Crystal; Symmetry; Theory; Remark; Highest phonon wavenumber at q = 0 (without LO–TO splitting) [cm⁻¹]
orthorhombic GeV2Se4; Fmmm, orthorhombic; ML-r2SCAN; without LO-TO splitting; 278